Approximate values: calculated results with some random noise added.

The entry for sample 10 of the junction between Si₀.₅Ge₀.₅ and amorphous Ti₀.₅₀(Si,Ge)0.50 with Se in place of Ge (atomic layer 2, site 4, first coordination shell: 2 Ti, 2 Ge, 1 Si) records the approximate r2SCAN (VASP, relaxed) change in electron barrier height (ΔΦ_B,n) as about 0.01 eV.
The table lists the approximate r2SCAN (VASP, relaxed) energy of segregation from the bulk for In substituting for Ge in plane 3 (site 3, 2 Ge and 2 Si neighbors) at the a-Ti₀.₅₀(Si,Ge)0.50/Si₀.₅Ge₀.₅ interface, sample 3 as -0.49 eV.
Density functional theory with approximate HSE06 puts the segregation energy E_seg from the Si₀.₂₅Ge₀.₇₅ interior for Li as an interstitial at the interface of Ge on Si0.25Ge0.75(001) (1.59×10¹⁴ per cm²) (remark: the alloy is an ordered stand-in) at about 0.07 eV.
For reference, the approximate r2SCAN+rVV10 work of separation (WoS) for Sr(111) on B-ended ScB2(11−21) (aluminium diboride structure) is 2.61 J/m².
As for an Oᵢ-Oᵢ pair in β-silicon nitride (remark: O_i–O_i(-4) may not be converged; O_i–O_i can rearrange into a lower defect), the (−4/−2) CTL below the CBM with approximate HSE06 comes out at about 1.92 eV.
The approximate r2SCAN solute–vacancy binding energy E_b (E_b > 0 for attraction) for diffusion of the Mn_Al-V_Al complex in fcc aluminum (Fm-3m) is 0.01 eV.
The short answer is that the approximate HSE06 + SOC conduction band discontinuity ΔE_c (positive if higher in AlAs₀.₉₃₇₅P₀.₀₆₂₅) for the germanium/AlP₀.₀₆₂₅As₀.₉₃₇₅ heterojunction, strained to GaAs (110) (remark: this method failed a lab check: barrier for electrons) is about 0.00 eV.
Note on a V_S-V_S pair in zinc-blende ZnS: metastable (−2/−1) CTL above the VBM with approximate r2SCAN is about 2.1 eV.
For Ca on Hf's site next to interstitial Cu in monoclinic HfO2 (P21/c) (remark: the host may rearrange around Ca_Hf(0)), the approximate HSE06 pair binding energy (neutral defects, energy cost of separating the pair) is about 6.76 eV.
The value we adopt for the approximate r2SCAN+rVV10 work of interfacial separation of potassium aurate (011) grown on indium antimonide (110) is 0.7 J/m².
The approximate r2SCAN data give the metastable (+5/+6) CTL above the VBM for a S_O-V_O pair in monoclinic hafnia (P2₁/c) (remark: S_O–v_O(+6) is lower with its parts further apart; S_O–v_O(+6) has rearranged away from the named sites; S_O–v_O(+6) may not be converged; the host may rearrange around S_O–v_O(+6); a level of S_O–v_O may be missing) as about 0.40 eV.
Result for a Ca_Al-N_O pair in sapphire (aluminum oxide) (remark: the host may rearrange around Ca_Al–N_O(+2)), approximate PBE0 level, (0/+2) CTL above the VBM: 2.8 eV.
Note that the approximate r2SCAN E(dopant in AlN) − E(dopant in GaN) for As in place of N at the interface of AlN on GaN(0001) (2.85×10¹⁴ per cm²) is 1.5 eV.
What does approximate HSE06 give for the 3D migration barrier of diffusion of the Ca_Ga-V_Ga complex in zinc-blende gallium(III) phosphide (F-43m, net charge -4) (remark: The guest and the vacancy have formal charges of one sign, so they may repel, and be kept together only by the definition; The r2SCAN search in 216 sites also met a path whose top is at only about 1.9 eV)? 2.4 eV.
If you need the unrelaxed W_sep for palladium diselenide monolayer in contact with gold(110), approximate r2SCAN+rVV10 gives about 0.8 J/m².
Result for a Nb_Ti-V_Ti pair in rutile titania (remark: sensitive to the host's soft mode; the host may rearrange around Nb_Ti–v_Ti(+1); the host may rearrange around Nb_Ti–v_Ti(0)), approximate HSE06 level, metastable (0/+1) CTL below the CBM: about 2.00 eV.
